Q: What does an ML model of the study of adsorption in HSE06+D4 (starting from r2SCAN's structures) give for Mn5SrP3 (010) in Cmcm?
A: The ΔE_S* (HSE06+D4) is -2.35 eV.

Q: What does ML-r2SCAN+U give for NiLiF4 in C2/m?
A: The predicted band gap Eg is 1.26 eV.

Q: What does ML-r2SCAN+rVV10 with HSE06 band edges give for a terbium atom occupying a gallium lattice site (Tb(Ga)) in AlGaSb2 in I-42d (at the defect's most favorable μ limit) (remark: further charges may be stable)?
A: The energy of defect formation with the Fermi level at the gap centre is 2.32 eV.

Q: What does ML-r2SCAN with HSE06's shift give for glassy Si0.68Y0.2Ca0.12OxNy (N/(N+O) = 0.33) (remark: a learned potential made the glass; this method failed a lab check)?
A: The predicted optical band gap (Tauc) is 5.00 eV.